| Formula | Space group | Theory | Predicted band gap [eV] |
|---|---|---|---|
| wurtz-stannite CdGeLi2O4 | - | ML-hybrid DFT (HSE06) | 4.15 |
| Br6Cs2HgSn | Fm-3m | ML-hybrid DFT (HSE06) | 0.72 |
| AlGeO3 | P-31m | ML-HSEsol | 5.12 |
| Li2O4PtZn | P2/m | ML-G0W0 with spin-orbit coupling | 3.33 |
| Bi3LaO6 | C2/c | ML-hybrid DFT (HSE06) | 3.47 |
| C10H22MgN2 | C2/c | ML-hybrid DFT (HSE06) | 4.99 |
| BaAg2VF8 | Pmn21 | ML-hybrid DFT (HSE06) | 2.89 |
| Ba2Mn3O2Pt2 | I4/mmm | ML-hybrid DFT (HSE06) | 0.00 |